Values estimated by a neural network for materials that may not exist

ML-r2SCAN+rVV10 run on C₂₄H₁₈LiN₂O₈ in P1̄ finished: hole effective mass m_p* = 13.0 m_e
ML-HSE run on Bi₂Cd₃O₁₂Y₄ in P1 finished: ΔE_f = -2.30 eV/atom
ML-r2SCAN, from the Fermi surface run on Hg4Sn3 in R-3m finished: ⟨ω_p⟩ = 8.10 eV
ML-r2SCAN with HSE06's shift run on Al-La-Hf-O-N glass (cation ratio Al:La:Hf = 46:31:23, N/(N+O) = 0.5) (remark: a learned potential made the glass; this method failed a lab check) finished: predicted optical band gap E_g from the Tauc plot = 3.58 eV
ML-r2SCAN+rVV10 run on CaO(001) (rock salt structure)/W(110) interface (remark: this method failed a lab check) finished: reversible work per unit area to separate the interface into two free surfaces = 1.14 J/m²
ML-r2SCAN with hybrid band edges run on a-In₀.₅Y₀.₅O₁.₂₉N₀.₁₄ on 4H-SiC (remark: a learned potential made the glass; this method failed a lab check) finished: electron tunneling barrier = -1.56 eV
ML-r²SCAN run on Tl2Cu2SnSe4 in Ibam, neutral Cu vacancy, Cu-rich finished: defect formation enthalpy ΔH_f = 0.16 eV
ML-r²SCAN run on interface between W₃Pt and a-ZrO₂, interfacial oxygen 7 nm⁻² (remark: a learned potential made the glass; this method failed a lab check) finished: effective work function = 4.73 eV
ML-r2SCAN+rVV10 run on Sn-terminated CaSnO₃(010) (orthorhombic perovskite structure)/Ru(0001) interface (remark: this method failed a lab check) finished: reversible work per unit area to separate the interface into two free surfaces = 2.41 J/m²
ML-r2SCAN+rVV10 with HSE06 band edges run on O₃Sb₂ in Pnma, Sb_O, in the growth that favours it most (remark: further charges may be stable) finished: ΔH_f (E_F = E_VBM + E_g/2) = 2.39 eV
ML-HSE run on Ho₂La₆O₂₀ThZr₃ in P2₁/c, (111̄) surface plane, from the bulk band edges (remark: 4f levels left out) finished: E_vac − E_VBM = 6.55 eV
ML-HSE run on AlGa₂P₃ in Cmc2₁, Si_Al (remark: further charges may be stable) finished: (+/0) donor level above the valence band = 2.31 eV
ML-r2SCAN+rVV10 run on AgCl₂K₂LiRb₂Se₂ in P1̄ finished: ΔE_f = -1.53 eV/atom
ML-HSE06+SOC run on In₀.₇₅Al₀.₂₅As₀.₃₇₅P₀.₆₂₅/ZnTe heterojunction, coherently strained to (001)-oriented In₀.₅₆₂₅Ga₀.₄₃₇₅As (remark: this method failed a lab check) finished: valence band offset of the first layer with respect to the second layer = -0.44 eV
ML-r2SCAN+U run on CrMnO₆P in P4₂nm finished: hole effective mass m_p* = 4.2 m_e
ML-r2SCAN with HSE06's shift run on amorphous Si67Mg33 oxynitride with 62% N (remark: a learned potential made the glass; this method failed a lab check) finished: predicted optical band gap E_g from the Tauc plot = 4.82 eV